Estimated by a model fitted to DFT

Q: What does ML-predicted r²SCAN+rVV10 give for hexagonal VB₂(101̄2)/monoclinic Ga₄GeO₈(001) (remark: this method failed a lab check: work of separation)?
A: The work of separation is 2.94 J m⁻².